Machine-learning estimates, not calculations

ML-estimated r²SCAN+rVV10 gives cubic TbMg(110) deposited on cubic Sr3SnO(110) a work of separation (WoS) of 0.99 J/m^2.
ML-estimated r²SCAN+rVV10 predicts that the Na(110)/MoC(10−11) (tungsten carbide type) interface (remark: this method has passed no lab check, and failed one on pairs that react) has an interfacial cleavage energy of 1.32 J/m^2.
ML-estimated r²SCAN+rVV10 gives tetragonal MoO2(100) deposited on tetragonal TaNi2(001) a work of separation (WoS) of 2.21 J/m^2.
ML-estimated r²SCAN+rVV10 predicts that hexagonal Ru(0001) deposited on cubic LiCl(100) (remark: this method failed a lab check: work of separation) has a work of separation (WoS) of 0.52 J/m^2.